Learned estimates of DFT results (not simulated directly)

formula & symmetry & method & spin polarisation of current [%] \\
\hline
Mn$_{2}$Ru$_{36}$Rh$_{21}$ & Cmmm, #65 & ML-DFT-r2SCAN & -1 \\